# Output of a DFT surrogate for known or invented materials

| Compound | Method | Remark | Work of adhesion [J/m²] |
|---|---|---|---|
| bilayer SnIrTe4 | ML-r2SCAN+rVV10 | this method failed a lab check | 0.54 |
| bilayer CuS | ML-r2SCAN+rVV10 | this method failed a lab check | 0.38 |
| bilayer PdS2 | ML-r2SCAN+rVV10 | this method failed a lab check | 0.40 |
| bilayer CaTl2Se4 | ML-r2SCAN+rVV10 | this method failed a lab check | 0.29 |
| bilayer MoLi2S4 | ML-r2SCAN+rVV10 | this method failed a lab check | 0.20 |
| bilayer TcTeS | ML-r2SCAN+rVV10 | this method failed a lab check | 0.33 |
| bilayer Zr2S | ML-r2SCAN+rVV10 | this method failed a lab check | 0.44 |
| bilayer MoTaSe4 | ML-r2SCAN+rVV10 | this method failed a lab check | 0.37 |
| bilayer MgIn2Se4 | ML-r2SCAN+rVV10 | this method failed a lab check | 0.26 |
| bilayer Li2Hf(OH)6 | ML-r2SCAN+rVV10 | this method failed a lab check | 0.50 |
| bilayer AgBiP2S6 | ML-r2SCAN+rVV10 | this method failed a lab check | 0.27 |
| bilayer VPS3 | ML-r2SCAN+rVV10 | this method failed a lab check | 0.26 |
| bilayer InOCl | ML-r2SCAN+rVV10 | this method failed a lab check | 0.21 |
| bilayer CdPb2O2I2 | ML-r2SCAN+rVV10 | this method failed a lab check | 0.26 |
| bilayer CrAgP2S6 | ML-r2SCAN+rVV10 | this method failed a lab check | 0.25 |
| bilayer VMn2Se3 | ML-r2SCAN+rVV10 | this method failed a lab check | 0.35 |